Values estimated by a neural network for real and hypothetical materials:

compound, symmetry, functional, predicted band gap Eg [eV]
Ca4Ga3V(HPO4)4(PO4)4·8H2O, P1, ML-DFT-r2SCAN, 1.4